Surrogate-model predictions

zinc-blende gallium arsenide, Cr interstitial migration, +2 charge state | surrogate HSE06 hybrid DFT | migration barrier: 0.75 eV
SiC (F-43m), O migration by the vacancy mechanism, 3C, on Si's site, paired with a vacancy of Si, charge +1 | ML-estimated HSE06 hybrid DFT | migration barrier: 7.31 eV
ZrO2 (P21/c), B migration by the interstitial mechanism, monoclinic, charge -1 | ML-HSE06 hybrid DFT | migration barrier: 1.74 eV
garnet YAG, Sb interstitial migration, -1 charge state | estimated HSE06 hybrid DFT | migration barrier: 0.74 eV
orthorhombic disilicon dinitride oxide, V_N-mediated Se_N diffusion, +2 charge state | ML-HSE06 hybrid DFT | migration barrier: 4.74 eV
zinc-blende boron arsenide, Zr interstitial migration, +1 charge state | surrogate HSE06 hybrid DFT | migration barrier: 2.26 eV
zinc-blende ZnSe, La interstitial migration, +3 charge state | ML-predicted r2SCAN meta-GGA | migration barrier: 1.28 eV
zinc-blende ZnTe, Sn interstitial migration, +2 charge state | ML-HSE06 hybrid DFT | migration barrier: 1.07 eV
C (Fd-3m), Ti migration by the interstitial mechanism, diamond-cubic, charge +1 | ML-estimated HSE06 hybrid DFT | migration barrier: 2.33 eV
wurtzite aluminum nitride, P interstitial migration, +5 charge state | surrogate r2SCAN meta-GGA | migration barrier: 3.14 eV
LiTaO3 (R3c), La migration by the interstitial mechanism, rhombohedral, charge +3 | surrogate r2SCAN meta-GGA | migration barrier: 3.06 eV
cuprite copper(I) oxide, Co interstitial migration, neutral | ML-estimated HSE06 hybrid DFT | migration barrier: 0.33 eV
zinc-blende gallium phosphide, V_Ga-mediated Ta_Ga diffusion, -1 charge state | ML-predicted r2SCAN meta-GGA | migration barrier: 2.18 eV
BeO (P63mc), Ta migration by the interstitial mechanism, wurtzite, charge +2 | ML-estimated r2SCAN meta-GGA | migration barrier: 2.05 eV
WC-type tantalum nitride, V_N-mediated Hf_N diffusion | ML-estimated r2SCAN meta-GGA | migration barrier: 4.85 eV
hexagonal boron nitride, Co interstitial migration, neutral | estimated r2SCAN meta-GGA | migration barrier: 0.16 eV